Neural-network predictions for real and hypothetical materials (not simulated directly).

[ML-DFT (r2SCAN)] Na2CuIn2O4Cl6·2H2O in P21/c, (001) surface, from the bulk band edges: ionization potential (IP) = 6.83 eV
[ML-hybrid DFT (HSE06)] K2Cu(SO4)2·6H2O in P21/c, (010) surface, from the bulk band edges: ionization potential (IP) = 7.34 eV